Machine-learning estimates, not calculations

Task: estimate the estimated HSE result for a complex of a substitutional cadmium impurity at the silicon site and a substitutional aluminum impurity at the silicon site in 4H-silicon carbide.
Answer: binding energy (positive if they attract) (Al_Si(-1) + Cd_Si(-1) → Al_Si–Cd_Si(-2)) -0.29 eV

Task: estimate the ML-HSE result for a complex of a substitutional copper impurity at the hafnium site and a substitutional carbon impurity at the hafnium site in baddeleyite-type hafnium oxide.
Answer: binding energy (positive if they attract) (C_Hf(0) + Cu_Hf(-1) → C_Hf–Cu_Hf(-1)) 1.24 eV

Task: estimate the ML-estimated HSE result for a complex of a substitutional calcium impurity at the aluminum site and a substitutional boron impurity at the aluminum site in corundum (alumina).
Answer: binding energy (positive if they attract) (B_Al(-2) + Ca_Al(-1) → B_Al–Ca_Al(-3)) -0.23 eV

Q: What does ML-HSE give for a vacancy of Ga next to a vacancy of Ga in wurtzite GaN (space group P63mc)?
A: The binding energy (positive if they attract) (v_Ga(-2) + v_Ga(-2) → v_Ga–v_Ga(-4)) is -0.75 eV.